Within ML-r²SCAN, MoAl5 on SiGe(001) is found to have a γ_int of 1.1 J/m2.